formula, space group, functional, atomic volume [Å3/atom]
CaCrF6, P312, ML-r²SCAN, 14.3